crystal  symmetry  system  method  remark  result
HfO2  P21/c  V on Hf's site  ML-r2SCAN with HSE06 band edges  further charges may be stable  transition level above valence band (0/-1) 2.69 eV
amorphous La66Si14Co12Ti8 alloy  -  -  ML-r2SCAN  a learned potential made the glass; the modulus is about 15% above a fully relaxed glass's  Young's modulus 35.4 GPa
OsGe32Si31  P-43m  interstitial Si diffusion, path: the easiest  ML-HSE06 on a learned potential's paths  -  migration barrier 0.70 eV
Zn3Y4O9  R3  -  ML-HSE06  -  electronic permittivity 3.54
a-As65Sn20Al15  -  -  ML-r2SCAN  a learned potential made the glass  static dielectric constant 18.9
film of ZnGeN2(100) (Pna21) on CaMg2Sb2(0001) (P-3m1)  -  -  ML-r2SCAN+rVV10  this method failed a lab check  work of separation 1.55 J/m²
interface between Pt2Si and CdTe(001)  -  -  ML-r2SCAN  -  interface energy 0.96 J/m²
film of Au(100) (Fm-3m) on La2O3(110) (Ia-3)  -  -  ML-r2SCAN+rVV10  this method failed a lab check  work of separation 0.92 J/m²
film of SrH2(011) (Pnma) on RbTmS2(0001) (R-3m)  -  -  ML-r2SCAN+rVV10 with HSE06 band edges  4f levels left out  valence offset (film less substrate) -2.60 eV
zircon gadolinium vanadate  -  -  ML-r2SCAN+U, with HSE06's ε∞  -  static permittivity 11.5
Zr2CuB  Pmmn  -  ML-r2SCAN  -  energy of formation -0.41 eV/atom
Ge3H8  R-3m  -  ML-r2SCAN  -  energy of formation 0.13 eV/atom
SmCuTeS  Pbca  -  ML-r2SCAN  -  static permittivity 19.8
RuCl4Br2  C2/m  -  ML-r2SCAN+rVV10  -  bulk modulus 15.0 GPa
Sr2P2O7 (strontium pyrophosphate)  C2/m  (111) face, from the bulk band edges  ML-HSE06  -  ionization energy 7.13 eV
K2SnMo2O6  P-3m1  -  ML-HSE06  -  predicted band gap 2.50 eV